rhombohedral Ba3Mn2RuO9 (space group R-3m) by ML-r2SCAN+U (remark: without LO-TO splitting) -> highest phonon wavenumber at q = 0 (without LO–TO splitting) 720 cm-1
orthorhombic Mg3Ga9Ag3SnTe (space group Cmce) by ML-HSE06 hybrid DFT -> estimated bandgap 0.00 eV
tetragonal Hf3PdO8 (space group P-4m2) by ML-r2SCAN meta-GGA -> shear modulus 60 GPa
monoclinic KLiPO3F·H2O (space group P2_1/c) by ML-r2SCAN meta-GGA -> heat of formation -2.18 eV per atom